Surrogate-model predictions

formula & space group & system & method & migration barrier [eV] \\
\hline
bixbyite Y2O3 & Ia-3, cubic & Cu_{i} diffusion, charge state +2 & ML-r²SCAN & 0.89 \\
SiC & P63mc & Bi migration by the interstitial mechanism, 4H, charge +1 & surrogate r²SCAN & 2.66 \\
ZnO & P63mc & La migration by the vacancy mechanism, wurtzite, on Zn's site, paired with a vacancy of Zn, charge -1 & surrogate r²SCAN & 1.61 \\
zinc-blende InP & F-43m, cubic & Mo_{i} diffusion, charge state 0 & ML-estimated HSE06 & 1.15 \\
SiGe & F-43m & I migration by the interstitial mechanism, ordered zinc-blende, charge +3 & estimated r²SCAN & 2.01 \\
rutile GeO2 & P42/mnm, tetragonal & W_{i} diffusion, charge state +2 & ML-estimated HSE06 & 2.08 \\
zinc-blende ZnSe & F-43m, cubic & Pd_{i} diffusion, charge state +2 & ML-estimated HSE06 & 0.69 \\
zinc-blende GaSb & F-43m, cubic & Nb–vacancy pair moving on the Ga sublattice, charge state -2 & ML-estimated HSE06 & 1.86 \\